Formula; Space group; System; Method; Remark; Result
Ag₂CuZn₂ScI₂O₁₀; P-1, #2; paired Cu-on-Zn and Zn-on-Cu antisites, charge: 0; ML-DFT-r2SCAN; -; energy to exchange two nearby atoms 0.27 eV
MgO (001) with a Ni (001) overlayer; -; -; ML-r²SCAN+rVV10; this method failed a lab check; work of separation 1.09 J/m²
Al₂Ca₂Se₅; P-3m1, #164; -; ML-r²SCAN+rVV10; -; formation energy -1.53 eV per atom
Si₃₂H₂₈F₆N₈O₄Zn; P-1, #2; -; ML-r²SCAN+rVV10; -; hole mass 4.3 m_e
Hf₂ZnCaN₄; Cmcm, #63; -; ML-DFT-r2SCAN; without LO-TO splitting; highest zone-center phonon frequency 772 cm⁻¹
P4/nmm SnO(001) on Fm-3m Cu(110), fit 2; -; -; ML-r²SCAN+rVV10; this method failed a lab check; work of separation 1.38 J/m²
CdSiAsP; I2₁2₁2₁, #24; interstitial Zr (Zrᵢ); an ML model of the study of a defect (r²SCAN, against HSE06's band edges); further charges may be stable; defect's formation energy in mid-gap, under the growth that favours it 3.95 eV
Cd4Te3Se; P-43m; Cd vacancy, in the growth that favours it most; ML-r²SCAN+rVV10 with HSE06 band edges; further charges may be stable; formation energy with Fermi level in mid gap 1.43 eV
1L-antimonene on an Ag (100) electrode; -; -; ML-r²SCAN+rVV10 with HSE06 band edges; this method failed a lab check; electron barrier 0.64 eV
Rb2ScGeF9; Pmc21; (010) surface, from the bulk band edges; ML-DFT-r2SCAN; -; ionization potential 7.89 eV
MnPd₃Ba₄; Pmm2, #25; -; ML-r²SCAN+rVV10; -; shear modulus 11.4 GPa
P63/mmc Ti(0001) on Pm-3m Ca3BiN(110); -; -; ML-r²SCAN+rVV10; this method failed a lab check; work of separation 1.54 J/m²